Estimated by a model fitted to DFT

formula; functional; remark; ideal work of separation (W_sep) [J m-2]
Ag(110) [Fm3̄m]/Sc₂O₂S(0001) [P6₃/mmc]; ML-predicted r2SCAN+rVV10; this method failed a lab check: work of separation; 0.66